Machine-learning estimates, not calculations

Within ML-predicted HSE06, the aluminum–boron complex (Al_Y–B_Y) in cubic Y2O3 in #206 is found to have a pair binding energy for Fermi energy at the conduction band edge (energy released on pairing) of 0.42 eV. The fluorine–nickel complex (F_i–Ni_i) in bixbyite In2O3 in #206 was studied in surrogate HSE06 (remark: shallow levels aren't counted), where its (0/1+) level relative to the valence band maximum equals 2.43 eV. The arsenic–vacancy complex (As_N–V_Al) in wurtzite AlN in #186 was studied in ML-estimated HSE06, where its pair binding energy for neutral pair from neutral constituents (energy released on pairing) equals 4.35 eV. Within ML-HSE06, the phosphorus–fluorine complex (P_O–F_i) in monoclinic HfO2 is found to have a pair binding energy for P_O^7+ + F_i^1- ⇌ (P_O-F_i)^6+ (energy released on pairing) of 2.76 eV. Within ML-predicted HSE06, the hafnium–zinc complex (Hf_O–Zn_Hf) in HfZrO4 (hafnium zirconium oxide) in #7 (ordered arrangement of the alloy atoms) is found to have a pair binding energy for Hf_O^1- + Zn_Hf^2- ⇌ (Hf_O-Zn_Hf)^3- (energy released on pairing) of 1.29 eV. Y_i diffusion in SiC in #186 (4H, +3 charge state) was studied in ML-r²SCAN, where its migration barrier equals 2.48 eV. The manganese–oxygen complex (Mn_i–O_i) in m-ZrO2 was studied in ML-predicted HSE06, where its pair binding energy for neutral pair from neutral constituents (energy released on pairing) equals 2.6 eV. The fluorine–potassium complex (F_O–K_i) in alpha-quartz SiO2 in #154 was studied in estimated HSE06, where its pair binding energy for F_O^1- + K_i^1+ ⇌ (F_O-K_i)^0 (energy released on pairing) equals 1.78 eV. The gallium–vacancy complex (Ga_B–V_B) in hexagonal BN was studied in ML-predicted HSE06, where its pair binding energy for Ga_B^0 + V_B^2- ⇌ (Ga_B-V_B)^2- (energy released on pairing) equals 1.8 eV. The aluminum–calcium complex (Al_Ga–Ca_Ga) in ZB GaAs was studied in ML-estimated HSE06, where its pair binding energy for Al_Ga^0 + Ca_Ga^1- ⇌ (Al_Ga-Ca_Ga)^1- (energy released on pairing) equals 0.01 eV. Within surrogate HSE06, a pair made of yttrium incorporated on the aluminum sublattice and interstitial vanadium in sapphire (Al2O3) is found to have a pair binding energy for Y_Al^0 + vanadium_i^0 ⇌ (Y_Al-vanadium_i)^0 (energy released on pairing) of 0.57 eV. The beryllium–lithium complex (Be_Ge–Li_i) in diamond-cubic Ge in #227 was studied in estimated HSE06, where its pair binding energy for neutral pair from neutral constituents (energy released on pairing) equals 1.4 eV. Cl on O's site next to Sn on Mg's site in MgO in Fm-3m was studied in estimated HSE06, where its pair binding energy for Fermi energy at the conduction band edge (energy released on pairing) equals 1.01 eV. Within surrogate r²SCAN, the lanthanum–vacancy pair moving on the silicon sublattice in Si in #227 (diamond-cubic, -1 charge state) is found to have a migration barrier of 2.62 eV. Cr_i diffusion in SnO (tin oxide) in #129 (tetragonal, +1 charge state) was studied in ML-HSE06, where its migration barrier equals 0.63 eV. Within surrogate HSE06, Ta_i diffusion in SiGe in #216 (ordered zinc-blende, +3 charge state) is found to have a migration barrier of 1.96 eV. The yttrium–vacancy complex (Y_Cd–V_Te) in zinc blende CdTe was studied in surrogate HSE06, where its pair binding energy for neutral pair from neutral constituents (energy released on pairing) equals 0.38 eV. Within ML-estimated HSE06, the rhenium–vacancy complex (Re_In–V_Ga) in InGaZnO4 (indium gallium zinc oxide) in #10 (ordered arrangement of the alloy atoms) is found to have a pair binding energy for Re_In^3+ + V_Ga^2- ⇌ (Re_In-V_Ga)^1+ (energy released on pairing) of 3.25 eV. Within ML-predicted HSE06, the beryllium–nickel complex (Be_i–Ni_i) in 2H-WS2 in #194 (remark: shallow levels aren't counted) is found to have a (0/1+) level relative to the valence band maximum of 0.94 eV. Within ML-r²SCAN, the fluorine–vacancy pair moving on the silicon sublattice in CoSi2 (cobalt silicide) in #225 (fluorite-type) is found to have a migration barrier of 1.77 eV. Se on C's site next to interstitial vanadium (V, which isn't a vacancy) in C in Fd-3m was studied in estimated HSE06 (remark: shallow levels aren't counted), where its (0/1+) level relative to the valence band maximum equals 3.45 eV. Within ML-estimated r²SCAN, Si_i diffusion in InGaAs2 (indium gallium arsenide) in #115 (ordered zinc-blende, neutral) is found to have a migration barrier of 0.63 eV. Within ML-estimated HSE06, interstitial Li next to interstitial Mn in wurtzite GaN in P63mc (remark: shallow levels aren't counted) is found to have a (0/1+) level relative to the valence band maximum of 3.18 eV. Within ML-predicted r²SCAN, Ta_i diffusion in GaP (gallium phosphide) in #216 (zinc-blende, +1 charge state) is found to have a migration barrier of 1.64 eV. The sulfur–sulfur complex (S_O–S_O) in hexagonal La2O3 in #164 was studied in estimated HSE06, where its pair binding energy for Fermi energy at the conduction band edge (energy released on pairing) equals 0.46 eV. Nb on Ti's site next to interstitial Be in rutile TiO2 in P42/mnm was studied in estimated HSE06, where its pair binding energy for neutral pair from neutral constituents (energy released on pairing) equals 0.04 eV. The indium–lanthanum complex (In_Si–La_Si) in zircon (ZrSiO4) was studied in ML-estimated HSE06 (remark: shallow levels aren't counted), where its (2-/1-) level's depth below the conduction band minimum equals 4.65 eV. Within ML-estimated HSE06, the vacancy–chlorine complex (V_O–Cl_i) in bromellite (BeO) (remark: shallow levels aren't counted) is found to have a (1-/0) level relative to the valence band maximum of 6.5 eV. The carbon–yttrium complex (C_N–Y_Si) in sinoite (Si2N2O) was studied in ML-predicted HSE06 (remark: shallow levels aren't counted), where its (1-/0) level relative to the valence band maximum equals 1.97 eV. The lithium–zinc complex (Li_Ge–Zn_Ge) in rutile GeO2 was studied in ML-estimated HSE06, where its pair binding energy for neutral pair from neutral constituents (energy released on pairing) equals 1.55 eV. Sn on La's site next to a vacancy of La in rhombohedral LaAlO3 in R-3c was studied in estimated HSE06, where its pair binding energy for Sn_La^1- + V_La^3- ⇌ (Sn_La-V_La)^4- (energy released on pairing) equals -0.19 eV. F_i diffusion in Ta in #229 (bcc) was studied in surrogate r²SCAN, where its migration barrier equals 0.78 eV.